{"formula": "Rb2Mg3Mo4O18", "sg": "P321", "case": "at 300 K", "xc": "ML-DFT (r2SCAN)", "lattice contribution to thermal conductivity in the isotopically pure limit [W/(m·K)]": 0.78}
{"formula": "rhombohedral Al3ReO6", "sg": "R-3, rhombohedral", "case": "temperature: 300", "xc": "ML-DFT (r2SCAN)", "average lattice thermal conductivity κ_L at room temperature without isotope scattering (Boltzmann transport equation, r2SCAN) [W/(m·K)]": 11.8}
{"formula": "monoclinic Mg2Ti3O8", "sg": "C2/m, monoclinic", "xc": "ML-DFT (r2SCAN)", "average lattice thermal conductivity κ_L at room temperature without isotope scattering (Boltzmann transport equation, r2SCAN) [W/(m·K)]": 5.1}
{"formula": "rhombohedral Ag3Cu3Cd3Sb4S12", "sg": "R3, rhombohedral", "case": "calculated at 300 K", "xc": "ML-r2SCAN+rVV10", "lattice contribution to thermal conductivity in the isotopically pure limit [W/(m·K)]": 0.76}
{"formula": "orthorhombic Y3AlTe4Se2", "sg": "Cmc21, orthorhombic", "case": "calculated at 300 K", "xc": "ML-r2SCAN+rVV10", "lattice contribution to thermal conductivity in the isotopically pure limit [W/(m·K)]": 1.99}
{"formula": "K2PtCl4", "sg": "P4/mmm", "case": "at 300 K", "xc": "ML-r2SCAN+rVV10", "lattice contribution to thermal conductivity in the isotopically pure limit [W/(m·K)]": 1.08}
{"formula": "hexagonal ZnGa2TiO6", "sg": "P63/m, hexagonal", "xc": "ML-DFT (r2SCAN)", "average lattice thermal conductivity κ_L at room temperature without isotope scattering (Boltzmann transport equation, r2SCAN) [W/(m·K)]": 6.0}
{"formula": "orthorhombic CuScSnS4", "sg": "Imma, orthorhombic", "xc": "ML-r2SCAN+rVV10", "average lattice thermal conductivity κ_L at room temperature without isotope scattering (Boltzmann transport equation, r2SCAN) [W/(m·K)]": 5.0}
{"formula": "orthorhombic Cs3Na2SnP3", "sg": "Cmce, orthorhombic", "case": "calculated at 300 K", "xc": "ML-r2SCAN+rVV10", "lattice contribution to thermal conductivity in the isotopically pure limit [W/(m·K)]": 0.90}
{"formula": "NiSi2O5", "sg": "Pbcn", "case": "at 300 K", "xc": "ML-DFT (r2SCAN)", "lattice contribution to thermal conductivity in the isotopically pure limit [W/(m·K)]": 5.8}
{"formula": "hexagonal BaPdSe3", "sg": "P63cm, hexagonal", "case": "temperature: 300", "xc": "ML-DFT (r2SCAN)", "average lattice thermal conductivity κ_L at room temperature without isotope scattering (Boltzmann transport equation, r2SCAN) [W/(m·K)]": 1.60}
{"formula": "orthorhombic CaZnOSe", "sg": "Pnma, orthorhombic", "case": "calculated at 300 K", "xc": "ML-DFT (r2SCAN)", "lattice contribution to thermal conductivity in the isotopically pure limit [W/(m·K)]": 3.5}
{"formula": "LiLuOSe", "sg": "Pc", "xc": "ML-DFT (r2SCAN)", "average lattice thermal conductivity κ_L at room temperature without isotope scattering (Boltzmann transport equation, r2SCAN) [W/(m·K)]": 5.4}
{"formula": "hexagonal Na2S2", "sg": "P-62m, hexagonal", "case": "calculated at 300 K", "xc": "ML-DFT (r2SCAN)", "lattice contribution to thermal conductivity in the isotopically pure limit [W/(m·K)]": 2.00}
{"formula": "rhombohedral Ba12Zr9Mo2O36", "sg": "R-3m, rhombohedral", "xc": "ML-DFT (r2SCAN)", "average lattice thermal conductivity κ_L at room temperature without isotope scattering (Boltzmann transport equation, r2SCAN) [W/(m·K)]": 2.31}
{"formula": "orthorhombic Ag2InBSe4", "sg": "Cmc21, orthorhombic", "case": "calculated at 300 K", "xc": "ML-DFT (r2SCAN)", "lattice contribution to thermal conductivity in the isotopically pure limit [W/(m·K)]": 0.53}
{"formula": "monoclinic IrAsTe", "sg": "P21/c, monoclinic", "case": "calculated at 300 K", "xc": "ML-DFT (r2SCAN)", "lattice contribution to thermal conductivity in the isotopically pure limit [W/(m·K)]": 24.1}
{"formula": "orthorhombic Dy6Mg3GeS13", "sg": "Pbcn, orthorhombic", "case": "calculated at 300 K", "xc": "ML-DFT (r2SCAN)", "lattice contribution to thermal conductivity in the isotopically pure limit [W/(m·K)]": 1.03}
{"formula": "orthorhombic AlTiNbO6", "sg": "Cmmm, orthorhombic", "case": "calculated at 300 K", "xc": "ML-DFT (r2SCAN)", "lattice contribution to thermal conductivity in the isotopically pure limit [W/(m·K)]": 7.4}
{"formula": "tetragonal Bi15InV16O64", "sg": "I-4m2, tetragonal", "xc": "ML-DFT (r2SCAN)", "average lattice thermal conductivity κ_L at room temperature without isotope scattering (Boltzmann transport equation, r2SCAN) [W/(m·K)]": 0.96}
{"formula": "orthorhombic MgGeAsP", "sg": "I212121, orthorhombic", "case": "calculated at 300 K", "xc": "ML-DFT (r2SCAN)", "lattice contribution to thermal conductivity in the isotopically pure limit [W/(m·K)]": 15.5}
{"formula": "orthorhombic BaYCuS3", "sg": "Cmcm, orthorhombic", "case": "calculated at 300 K", "xc": "ML-r2SCAN+rVV10", "lattice contribution to thermal conductivity in the isotopically pure limit [W/(m·K)]": 2.86}
{"formula": "monoclinic FeInIrS5", "sg": "C2/m, monoclinic", "case": "calculated at 300 K", "xc": "ML-r2SCAN+rVV10", "lattice contribution to thermal conductivity in the isotopically pure limit [W/(m·K)]": 7.0}
{"formula": "monoclinic Tl2SnAs2Se6", "sg": "Pc, monoclinic", "case": "calculated at 300 K", "xc": "ML-r2SCAN+rVV10", "lattice contribution to thermal conductivity in the isotopically pure limit [W/(m·K)]": 0.296}